Estimated by a model fitted to DFT

Calculations on the first-neighbour pair formed by S substituting for O and Fe at an interstitial site in alpha-quartz SiO2 with ML-estimated HSE06 (remark: shallow levels aren't counted) yield a charge transition level (+2/+1) below the conduction band minimum of 6.08 eV.

Calculations on Be on Si's site next to C on Si's site in hafnon, HfSiO4 with ML-HSE06 (remark: shallow levels aren't counted) yield a +2/+1 ionization level above the VBM of 0.36 eV.

Calculations on the nearest-neighbour configuration of substitutional La on the Hf site and the W-on-Hf substitution in polar orthorhombic HfO2 in Pca21 with estimated HSE06 yield a binding energy with the Fermi level at mid-gap of 0.56 eV.

With ML-HSE06, we obtain for As on Si's site next to Ga on Si's site in ZrSiO4 in I41/amd a fixed-charge binding energy (q = -2) of -0.22 eV.

With ML-estimated r2SCAN, we obtain for C on the O site paired with a O vacancy in the +2 charge state in ZrO2 in P21/c (monoclinic) a migration enthalpy of 2.32 eV.

Calculations on the 1NN complex of Zr on the Al sublattice with Be at an interstitial site in α-Al2O3 with estimated HSE06 (remark: shallow levels aren't counted) yield a +1/0 charge-state transition energy above the VBM of 6.22 eV.

Calculations on the first-neighbour pair formed by N substituting for As and a single Ge atom replacing Al in zinc-blende AlAs in F-43m with estimated HSE06 yield a pair binding energy at total charge 0 of 0.22 eV.

Calculations on Ga in place of one Sc atom paired with Se in place of one O atom in bixbyite Sc2O3 with surrogate HSE06 (remark: shallow levels aren't counted) yield a +2/0 level relative to the VBM of 1.68 eV.

Calculations on the C interstitial, q = -2 in zinc-blende InP with ML-predicted HSE06 yield an activation energy for migration of 1.34 eV.

Calculations on Si on Ti's site next to interstitial Cu in tetragonal SrTiO3 in I4/mcm with ML-estimated HSE06 (remark: shallow levels aren't counted) yield a thermodynamic +2/+1 level above the valence band of 1.68 eV.

With surrogate HSE06, we obtain for the nearest-neighbour configuration of the Mg_Al substitutional defect and Ge substituting for La in rhombohedral LaAlO3 a binding energy of the 0 complex of 0.5 eV.

With estimated r2SCAN, we obtain for interstitial Br atoms, q = +1 in rutile GeO2 a long-range migration barrier of 0.66 eV.

Calculations on interstitial Mn next to interstitial vanadium (V, which isn't a vacancy) in rutile TiO2 in P42/mnm with ML-predicted HSE06 yield a binding energy of the complex for (Mn_i-vanadium_i)⁷⁺ from Mn_i⁴⁺ + vanadium_i³⁺ (> 0 is attractive) of -0.46 eV.

Calculations on a nickel interstitial paired with a vanadium interstitial in tetragonal rutile stannic oxide with ML-hybrid DFT (HSE06) (remark: shallow levels aren't counted) yield a charge-state transition level (3+/2+) referenced to the VBM of 1.98 eV.

Calculations on the +1 state of Sb on interstitial sites in GaP (zinc-blende) with surrogate HSE06 yield a migration barrier of 1.03 eV.

Calculations on La replacing a Ga atom beside substitutional Ga on the Zn sublattice in crystalline InGaZnO4, with Ga and Zn ordered in rows with ML-estimated HSE06 yield a neutral binding energy of 0.1 eV.

Calculations on a complex of a Hf_Ga substitution and an extra, interstitial chromium atom in zinc-blende GaAs in F-43m with estimated HSE06 yield a binding energy of the +2 complex of -0.11 eV.

With ML-predicted HSE06, we obtain for a single Mg atom replacing C with Se on the C sublattice as its nearest neighbour in diamond a Fermi-level-dependent binding energy at the conduction band's bottom of 1.75 eV.

With ML-predicted r2SCAN, we obtain for Be-site Ge with an adjacent Be vacancy [-2] in wurtzite BeO a migration barrier of 2.23 eV.

Calculations on Ag at a site normally held by Ga next to Ta occupying one Ga site in CuAu-I ordered InGaAs2 (an ordered alloy) with estimated HSE06 yield a binding energy (positive if they attract) (Fermi level at mid-gap) of 0.97 eV.

With ML-predicted HSE06, we obtain for interstitial lithium paired with an extra, interstitial oxygen atom in zinc-blende SiGe in F-43m (an ordered alloy) a binding energy associated with Li_i(+1) + O_i(0) → Li_i–O_i(+1) of 0.35 eV.

Calculations on Nb on Si's site next to a vacancy of N in Si2N2O in Cmc21 with ML-HSE06 (remark: shallow levels aren't counted) yield a thermodynamic charge transition level (-1/-2) from the valence band of 5.37 eV.

Calculations on a complex of a molybdenum atom occupying a silicon site and a chromium interstitial in silicon with ML-estimated HSE06 yield a pair binding energy at total charge 0 of 0.79 eV.

Calculations on scandium on the gallium site paired with a chromium interstitial in wurtzite GaN with surrogate HSE06 yield a binding energy (Fermi level at the valence band's top) of 0.27 eV.